These calculated values have been blurred a little, so none is exact.

Result for the Si0.5Ge0.5/Si(111) heterojunction with Zn on an interfacial Ge or Si site (incorporated dose: 1.95x10^14 at/cm2) (remark: the alloy is an ordered stand-in), approximate HSE06 level, energy change on moving the impurity from the main interface site to the Si site in the bulk of Si0.5Ge0.5: -0.06 eV.
As for Mg substituting for Al, Ga or In at the In0.5Al0.5As/In0.5Ga0.5As(001) interface (incorporated dose: 1.44x10^14 at/cm2), the energy change on moving the impurity from the main interface site to the Al site in the bulk of In0.5Al0.5As with approximate r2SCAN comes out at 0.11 eV.
Approximate HSE06 predicts the E(interstitial in GaAs bulk) − E(main interface site) for F in an interfacial interstitial site of the GaAs/Ge(110) heterostructure (incorporated dose: 1.46x10^14 at/cm2) to be 0.2 eV.
In the approximate r2SCAN description of Zn incorporated on Al or Ga sites at the Al0.25Ga0.75As/GaAs(001) heterojunction interface (incorporated dose: 1.56x10^14 at/cm2), the energy change on moving the impurity from the main interface site to the Al site in the bulk of Al0.25Ga0.75As is about 0.1 eV.
The approximate r2SCAN number for the energy difference ΔE (substitutional site in the 2nd Si atomic plane minus main interfacial site) of Br_i at the Ge/Si(111) heterointerface (incorporated dose: 1.95x10^14 at/cm2) (remark: another sort of site lies lower) is -0.8 eV.
The short answer is that the approximate HSE06 E(interstitial in In0.5Ga0.5P bulk) − E(main interface site) for the In0.5Al0.5P/In0.5Ga0.5P(001) heterojunction with an interfacial H interstitial (incorporated dose: 1.55x10^14 at/cm2) is about -0.05 eV.
Property: energy change on moving the impurity from the main interface site to the Al site in the bulk of AlN; system: Sc incorporated on Al or Ga sites at the AlN/GaN(0001) heterojunction interface (incorporated dose: 2.85x10^14 at/cm2); approximate r2SCAN value: about 0.01 eV.
Within approximate HSE06, the E(interstitial in Si0.5Ge0.5 bulk) − E(main interface site) for Br in an interfacial interstitial site of the Si0.5Ge0.5/Si(110) heterostructure (incorporated dose: 1.19x10^14 at/cm2) (remark: another sort of site lies lower; the alloy is an ordered stand-in) comes to -0.01 eV.
We report the approximate HSE06 solute energy relative to the main interface site (substituted for Si, second atomic layer on the Si0.5Ge0.5 side) for C_Ge or C_Si at the Si0.5Ge0.5/Ge(001) heterointerface (incorporated dose: 1.55x10^14 at/cm2) (remark: the alloy is an ordered stand-in) as about 0.0 eV.
The approximate r2SCAN data give the energy change on moving the impurity from the main interface site to the Ga site in the bulk of GaN for Si incorporated on Al or Ga sites at the AlN/GaN(0001) heterojunction interface (incorporated dose: 2.85x10^14 at/cm2) as about -0.24 eV.
Applied to Sn incorporated on Al or Ga sites at the Al0.5Ga0.5As/GaAs(001) heterojunction interface (incorporated dose: 1.56x10^14 at/cm2), approximate r2SCAN gives the energy change on moving the impurity from the main interface site to the Al site in the bulk of Al0.5Ga0.5As as 0.06 eV.
Property: solute energy relative to the main interface site (substituted for As, second atomic layer on the In0.5Al0.5As side); system: the In0.5Al0.5As/In0.5Ga0.5As(001) heterojunction with an interfacial N_As defect (incorporated dose: 1.44x10^14 at/cm2); approximate HSE06 value: 0.00 eV.
Approximate HSE06 puts the energy of an interstitial in bulk Si relative to the main interface site for F as an interstitial at the interface of Ge on Si(110) (1.59×10¹⁴ per cm²) at about -0.09 eV.
Based on approximate HSE06, the solute energy relative to the main interface site (substituted for Si, second atomic layer on the Si0.75Ge0.25 side) for the Si0.75Ge0.25/Si(110) heterojunction with In on an interfacial Ge or Si site (incorporated dose: 1.19x10^14 at/cm2) (remark: the alloy is an ordered stand-in) is estimated at 0.0 eV.
If you need the substitutional impurity energy in the bulk of the silicon, referenced to the principal interfacial site for an interfacial C_Ge or C_Si defect in the Ge/Si(001) heterostructure (incorporated dose: 1.69x10^14 at/cm2), approximate r2SCAN gives about 0.0 eV.
Our approximate r2SCAN estimate of the energy with respect to the main interfacial site when replacing arsenic in the first atomic layer of In0.5Ga0.5As for C incorporated on As or P sites at the In0.5Ga0.5As/InP(001) heterojunction interface (incorporated dose: 1.43x10^14 at/cm2) is about 0.0 eV.
The substitutional impurity energy in the bulk of the silicon, referenced to the principal interfacial site obtained with approximate r2SCAN for B in place of Ge or Si at the interface of Ge on Si(111) (1.95×10¹⁴ per cm²) is about 0.5 eV.
